Approximate values from a learned model for possibly hypothetical materials (not first-principles results).

ML-HSE run on amorphous Al–Ge–As–Se (5 at.% Al, 34 at.% Ge, 15 at.% As and 46 at.% Se) (remark: a learned potential made the glass) finished: predicted bandgap energy with band tails omitted = 1.91 eV
ML-r²SCAN run on amorphous SiYScOx (Si:Y:Sc = 49:32:19) (remark: a learned potential made the glass) finished: predicted band gap including tail states = 4.54 eV